Estimates for ideal, clean interfaces

{"formula": "indium monoselenide (0001) [P-6m2] with a cadmium sulfide (0001)A [P6₃mc] overlayer", "xc": "estimated r2SCAN+rVV10", "work of separation W_sep [J m⁻²]": 0.28}
{"formula": "film of nickel(001) on yttrium tantalate (−111)", "xc": "estimated r2SCAN+rVV10", "remark": "this method failed a lab check: a work of adhesion's change between two substrates", "work of separation W_sep [J m⁻²]": 1.47}
{"formula": "Nb₃B₂(110) [P4/mbm] with a LaCuO₃(11-20) [R-3c] overlayer", "xc": "estimated r2SCAN+rVV10", "work of separation W_sep [J m⁻²]": 5.44}
{"formula": "strontium fluoride (111) [Fm-3m] with a potassium bromate (11-20) [R3m] overlayer", "xc": "estimated r2SCAN+rVV10", "work of separation W_sep [J m⁻²]": 0.4}
{"formula": "nickel monoboride (110) [Cmcm] with a ZrRh₃(100) [Pm-3m] overlayer", "xc": "estimated r2SCAN+rVV10", "work of separation W_sep [J m⁻²]": 4.03}
{"formula": "strontium tungstate (101) [I4₁/a] with an AuSn(10-10) [P6₃/mmc] overlayer", "xc": "estimated r2SCAN+rVV10", "remark": "this method failed a lab check: work of separation", "work of separation W_sep [J m⁻²]": 0.48}
{"formula": "CoPt(100) [P4/mmm] with a LaMg(100) [Pm-3m] overlayer", "xc": "estimated r2SCAN+rVV10", "work of separation W_sep [J m⁻²]": 4}
{"formula": "Pm-3n V3Sb(111) on P-3m1 NiTe2(0001)", "xc": "estimated r2SCAN+rVV10", "work of separation W_sep [J m⁻²]": 2.72}
{"formula": "triiron aluminide (100) [Fm-3m] with a CuAl(001) [C2/m] overlayer", "xc": "estimated r2SCAN+rVV10", "work of separation W_sep [J m⁻²]": 3.79}
{"formula": "CaAg(001) [Cmcm] with a zinc(0001) [P6₃/mmc] overlayer", "xc": "estimated r2SCAN+rVV10", "work of separation W_sep [J m⁻²]": 1.62}
{"formula": "YRh₂(110) [Fd-3m] with a NiMnSb(110) [F-43m] overlayer", "xc": "estimated r2SCAN+rVV10", "work of separation W_sep [J m⁻²]": 3.17}
{"formula": "Cmcm NiB(110) on P42/mnm V8N(110)", "xc": "estimated r2SCAN+rVV10", "work of separation W_sep [J m⁻²]": 5.82}
{"formula": "film of gold(111) on Ti-terminated Ti₂GaC(0001)", "xc": "estimated r2SCAN+rVV10", "remark": "this method has passed no lab check, and failed one on pairs that react", "work of separation W_sep [J m⁻²]": 4.23}
{"formula": "lithium telluride (111) [Fm-3m] with a rhenium(0001) [P6₃/mmc] overlayer", "xc": "estimated r2SCAN+rVV10", "remark": "this method failed a lab check: work of separation", "work of separation W_sep [J m⁻²]": 0.88}
{"formula": "Gd₂BiO₂(103) [I4/mmm] with a CoGa(110) [Pm-3m] overlayer", "xc": "estimated r2SCAN+rVV10", "work of separation W_sep [J m⁻²]": 1.48}
{"formula": "I4/mcm Ta2B(101) on Cmcm NbB(111)", "xc": "estimated r2SCAN+rVV10", "work of separation W_sep [J m⁻²]": 7.84}